Surrogate-model predictions

| Crystal | Method | Remark | Ideal work of separation [J/m2] |
|---|---|---|---|
| Fm-3m Ir(111) on Cmcm ZrTe5(010) | ML-estimated r2SCAN+rVV10 | - | 1.2 |
| P63/mmc Mg(0001) on Pm-3n Nb3Au(110) | ML-estimated r2SCAN+rVV10 | - | 2.68 |
| I4/mmm TiGa3(101) on Fm-3m Rh(100) | ML-estimated r2SCAN+rVV10 | - | 4.7 |
| rhombohedral antimony(0001) deposited on hexagonal tungsten mononitride (10-12) | ML-estimated r2SCAN+rVV10 | - | 2.26 |
| C40 niobium digermanide (10-11) deposited on c-BN(100) | ML-estimated r2SCAN+rVV10 | this method failed a lab check: work of separation | 2.51 |
| hexagonal tungsten carbide (10-11) deposited on cubic SrHg(111) | ML-estimated r2SCAN+rVV10 | - | 1.91 |
| cubic thorium mononitride (111) deposited on silicon carbide (100) (F-43m) | ML-estimated r2SCAN+rVV10 | this method failed a lab check: work of separation | 5.27 |
| Fm-3m Co2FeAl(100) on R-3c Zr3O(0001) | ML-estimated r2SCAN+rVV10 | - | 5.27 |
| monoclinic Pd7Se2(001) deposited on orthorhombic antiperovskite Ba3GeO(010) | ML-estimated r2SCAN+rVV10 | this method failed a lab check: work of separation | 1.81 |
| film of titanium nitride (001) on orthorhombic perovskite-type lanthanum indate (001) | ML-estimated r2SCAN+rVV10 | this method failed a lab check: a work of adhesion's change between two substrates | 1.93 |
| film of hafnium(0001) on orthorhombic perovskite-type lanthanum indate (010) | ML-estimated r2SCAN+rVV10 | this method failed a lab check: a work of adhesion's change between two substrates | 4.41 |
| orthorhombic Pd2B(101) deposited on orthorhombic Ru4Si3(010) | ML-estimated r2SCAN+rVV10 | - | 3.65 |
| film of ruthenium aluminide (110) on monoclinic tungsten trioxide-type tungsten trioxide (−101) | ML-estimated r2SCAN+rVV10 | this method failed a lab check: a work of adhesion's change between two substrates | 1.1 |
| Pm-3m LiTl(100) on Pm-3n V3Ge(111) | ML-estimated r2SCAN+rVV10 | - | 2.3 |
| monoclinic Pt6Si5(001) deposited on cubic strontium sulfide (100) | ML-estimated r2SCAN+rVV10 | this method failed a lab check: work of separation | 1.01 |
| P63/m Nb3S4(10-10) on Pnma BaBr2(100) | ML-estimated r2SCAN+rVV10 | this method failed a lab check: work of separation | 0.8 |
| cubic scandium trialuminide (111) deposited on bcc lithium(111) | ML-estimated r2SCAN+rVV10 | - | 1.48 |
| orthorhombic Ag2BaSnSe4(001) deposited on cubic RbHgF3(100) | ML-estimated r2SCAN+rVV10 | - | 1.06 |
| I4/mmm Gd2BiO2(001) on Fm-3m CaF2(111) | ML-estimated r2SCAN+rVV10 | this method failed a lab check: work of separation | 0.87 |
| tetragonal pentamolybdenum trisilicide (100) deposited on cubic silver hexafluoroantimonate (100) | ML-estimated r2SCAN+rVV10 | this method failed a lab check: work of separation | 2.32 |
| Ir(111) on Y2Si2O7(111) (thortveitite structure) | ML-estimated r2SCAN+rVV10 | this method failed a lab check: a work of adhesion's change between two substrates | 0.93 |
| Pm-3m CoAl(110) on P63/mmc ScTe(10-13) | ML-estimated r2SCAN+rVV10 | - | 2.36 |
| pyrochlore bismuth ruthenate (100) deposited on cubic lutetium titanate (100) | ML-estimated r2SCAN+rVV10 | this method failed a lab check: work of separation | 1.64 |
| R-3m Y2C(10-14) on P42/nmc HfO2(100) | ML-estimated r2SCAN+rVV10 | this method failed a lab check: work of separation | 2.51 |
| film of sodium(110) on tugarinovite-type molybdenum dioxide (010) | ML-estimated r2SCAN+rVV10 | this method has passed no lab check, and failed one on pairs that react | 1.6 |
| orthorhombic Na3AgO2(001) deposited on cubic sodium chloride (100) | ML-estimated r2SCAN+rVV10 | - | 0.46 |
| cubic NiMnSb(100) deposited on cubic indium arsenide (100) | ML-estimated r2SCAN+rVV10 | this method failed a lab check: work of separation | 2.15 |
| film of cobalt aluminide (110) on berlinite-type aluminum phosphate (10−12) | ML-estimated r2SCAN+rVV10 | this method failed a lab check: a work of adhesion's change between two substrates | 0.78 |
| Im-3m W(110) on Fm-3m K2PdCl6(111) | ML-estimated r2SCAN+rVV10 | this method failed a lab check: work of separation | 1.77 |
| Pmmn Ag3Sn(100) on P-3m1 AgScSe2(10-10) | ML-estimated r2SCAN+rVV10 | this method failed a lab check: work of separation | 0.88 |
| B2 ErMg(111) deposited on hexagonal boron nitride (0001) | ML-estimated r2SCAN+rVV10 | this method failed a lab check: work of separation | 0.68 |
| film of yttrium(0001) on alumina(100) (β-gallia type) | ML-estimated r2SCAN+rVV10 | this method failed a lab check: a work of adhesion's change between two substrates | 0.91 |